Estimates from a network trained on simulations for known or invented materials.

Compound; Space group; Case; Functional; Remark; Result
amorphous Al9Si80B11; -; -; ML-r2SCAN; a learned potential made the glass; mass density (ρ) 3.70 g/cm3
cubic Gd2O3(110)/monoclinic Sb2AsS2(20-1); -; -; ML-r2SCAN+rVV10 with HSE06 band edges; 4f levels left out; valence band lineup (Gd2O3 measured from Sb2AsS2) -2.70 eV
amorphous (ZrO2)0.562(La2O3)0.25(HfO2)0.187; -; -; ML-r2SCAN+rVV10; a learned potential made the glass; elastic modulus 110 GPa
(10-17) BaCoSi2 surface; R-3m, No. 166; -; ML-r2SCAN; -; work function φ 2.80 eV
single-layer MoSe2 supported on Zr(10-10); -; -; ML-r2SCAN+rVV10 with HSE06 band edges; this method failed a lab check; n-SBH 0.84 eV
crystalline TiAlN2 on amorphous SiO2; -; -; ML-r2SCAN; "a learned potential made the glass; this method failed a lab check"; EWF 3.19 eV
LiYB; Cmcm; (001) surface; ML-PBEsol; -; work function φ 3.22 eV
amorphous (HfO2)0.758(GeO2)0.189(Ta2O5)0.053; -; -; ML-r2SCAN+rVV10; a learned potential made the glass; mass density (ρ) 8.36 g/cm3